compound	space group	functional	static dielectric constant ε0
AuAlS2	P3m1	ML-r²SCAN	11.5